Neural-network predictions for possibly hypothetical materials (not first-principles results)

When an a-Sc2Ti2O7/1L-WSe2 stack is calculated with ML-r2SCAN with hybrid band edges (remark: a learned potential made the glass; this method failed a lab check), the ΔE_c (Sc2Ti2O7 relative to WSe2) is 0.50 eV.

We ran ML-r2SCAN with hybrid band edges on an a-Zn0.9Zr0.1O1.1/1L-WS2 stack (remark: a learned potential made the glass; this method failed a lab check) and found that its ΔE_c (Zn0.9Zr0.1O1.1 relative to WS2) is 0.39 eV.

When an a-Be0.9Bi0.1O1.05/GaN stack is calculated with ML-r2SCAN with hybrid band edges (remark: a learned potential made the glass; this method failed a lab check), the ΔE_c (Be0.9Bi0.1O1.05 relative to GaN) is 1.82 eV.

We ran ML-r2SCAN with hybrid band edges on an a-B0.7Ge0.3O1.65/GaAs stack (remark: a learned potential made the glass; this method failed a lab check) and found that its ΔE_c (B0.7Ge0.3O1.65 relative to GaAs) is 2.90 eV.